Q: What does ML-HSE give for the point defect Mg_i in ordered Mg0.75Cd0.25Te (P-43m) (remark: further charges may be stable)?
A: The transition level above valence band (+1/0) is 2.56 eV.

Q: What does ML-r2SCAN with HSE06 band edges give for the point defect V_O in ZnHfO3 (R-3c) (remark: further charges may be stable)?
A: The transition level above valence band (+1/0) is 3.38 eV.

Q: What does ML-r2SCAN+rVV10 with HSE06 band edges give for the point defect Ir_i in Na3VIr4Se4O18 (P-3m1) (remark: further charges may be stable)?
A: The transition level above valence band (+1/0) is 1.10 eV.

Q: What does ML-DD-RSH-CAM give for the point defect Be_B in Mg3BN3 (P6_3/mmc) (remark: further charges may be stable)?
A: The transition level above valence band (+1/0) is 0.58 eV.

Task: estimate the ML-r2SCAN with HSE06 band edges result for Si on Al's site in GaAl3N4 (P-43m) (remark: further charges may be stable).
Answer: transition level above valence band (+1/0) 4.57 eV

Task: estimate the ML-r2SCAN with HSE06 band edges result for the point defect Mg_Cu in CaCu2O4 (I4_1/a) (remark: further charges may be stable).
Answer: transition level above valence band (+1/0) 0.75 eV

Q: What does ML-r2SCAN with HSE06 band edges give for the point defect Cl_O in CdNb2O6 (Pbcn) (remark: further charges may be stable)?
A: The transition level above valence band (+1/0) is 3.79 eV.

Task: estimate the ML-r2SCAN with HSE06 band edges result for the point defect N_Ge in Ge3N4 (Pmm2) (remark: further charges may be stable).
Answer: transition level above valence band (+1/0) 0.90 eV

Q: What does ML-r2SCAN with HSE06 band edges give for the point defect Rb_i in Rb2SbF5 (Cmcm) (remark: further charges may be stable)?
A: The transition level above valence band (+1/0) is 4.53 eV.

Task: estimate the ML-DD-RSH-CAM result for O vacancy in Ti3Bi8As2O21 (C2/c) (remark: further charges may be stable).
Answer: transition level above valence band (+1/0) 3.19 eV

Q: What does ML-r2SCAN with HSE06 band edges give for the point defect V_F in AgPdGaF6 (P4_2nm) (remark: further charges may be stable)?
A: The transition level above valence band (+1/0) is 1.45 eV.

Task: estimate the ML-r2SCAN with HSE06 band edges result for B on Si's site in SiS2 (I-42d) (remark: further charges may be stable).
Answer: transition level above valence band (+1/0) 0.76 eV

Q: What does ML-HSE give for the point defect Al_Be in Zn3BeO4 (Pmn2_1) (remark: further charges may be stable)?
A: The transition level above valence band (+1/0) is 3.47 eV.

Task: estimate the ML-HSE result for the point defect Si_N in Mg4ZrN4 (P-1) (remark: further charges may be stable).
Answer: transition level above valence band (+1/0) 1.40 eV

Q: What does ML-PBE0 give for the point defect Si_Sn in SnO2 (P4_2/mnm) (remark: further charges may be stable)?
A: The transition level above valence band (+1/0) is 0.90 eV.

Q: What does ML-HSE give for the point defect In_Ag in Ag2HgIn2S5 (Cm) (remark: further charges may be stable)?
A: The transition level above valence band (+1/0) is 0.91 eV.

Task: estimate the ML-DD-RSH-CAM result for the point defect H_i in Mo2O4(Sb2O7) (Pnma) (remark: further charges may be stable).
Answer: transition level above valence band (+1/0) 3.77 eV

Task: estimate the ML-r2SCAN with HSE06 band edges result for the point defect N_O in Bi4CdO8 (P-1) (remark: further charges may be stable).
Answer: transition level above valence band (+1/0) 0.59 eV

Task: estimate the ML-r2SCAN with HSE06 band edges result for the point defect C_O in SrLu2O4 (Pnma) (remark: further charges may be stable).
Answer: transition level above valence band (+1/0) 2.40 eV

Task: estimate the ML-DD-RSH-CAM result for the point defect F_O in Sc2(SeO3)2(SeO4) (P2_1/c) (remark: further charges may be stable).
Answer: transition level above valence band (+1/0) 3.85 eV

Task: estimate the ML-DD-RSH-CAM result for the point defect As_S in BPS4 (I222) (remark: further charges may be stable).
Answer: transition level above valence band (+1/0) 1.36 eV

Task: estimate the ML-DD-RSH-CAM result for interstitial Ac in AcCl3 (P63/m) (remark: further charges may be stable).
Answer: transition level above valence band (+1/0) 6.97 eV

Task: estimate the ML-HSE result for the point defect Al_Be in Be2GeSiAs4 (I-4) (remark: further charges may be stable).
Answer: transition level above valence band (+1/0) 1.24 eV

Task: estimate the ML-HSE result for Dy on Mg's site in MgGeN2 (Pna21) (remark: further charges may be stable; 4f levels left out).
Answer: transition level above valence band (+1/0) 4.04 eV